Estimates, from a fitted model

Table. ML-estimated volume per atom [Å³].
U3AuSb5 | 25.7
CrUC2 | 11.60